| crystal | symmetry | method | result |
|---|---|---|---|
| Bi7NbO16 | F222, orthorhombic | ML-vdW-DF-cx | magnetic moment 0.000 μB/atom |
| R-3m KPrTe2(10-14) on P63mc CdSe(10-10) | - | ML-r2SCAN+rVV10 | shortest distance across 2.87 Å |